## fcc Ag(100)/tetragonal CuBSe2(110) interface
ML-r²SCAN+rVV10 with HSE06 band edges results
remark: this method failed a lab check
electron barrier: 1.3 eV

## Sr0.5Ca0.5Hf0.5Sn0.5O3/KxNa1−xSbO3 (x = 0.5) on a (001) CaZr0.5Hf0.5O3 substrate
an ML model of a dielectric-dependent hybrid+SOC results
remark: this method failed a lab check
electron barrier from the first layer into the second: -4.0 eV

## Na3Al5In5Ag3 (Cmcm, No. 63)
ML-r2SCAN meta-GGA results
formation energy: -0.1 eV per atom

## Sr5Nb4O15 (P-3c1, No. 165)
ML-r2SCAN meta-GGA results
shear modulus: 64 GPa

## (10-1)-oriented Bi2CaTe4 surface (C2/m, No. 12)
ML-r2SCAN meta-GGA results
ionization potential: 5.1 eV

## (11-1)-oriented NaRhIr2O6 surface (C2/c, No. 15)
ML-r2SCAN meta-GGA results
ionization potential: 4.7 eV

## Zr2Zn2Sn (P-62m)
ML-r2SCAN meta-GGA results
plasma frequency: 2.3 eV

## NaVO3 (sodium metavanadate) (Cc, No. 9)
ML-r²SCAN0 results
formation energy: -2.5 eV per atom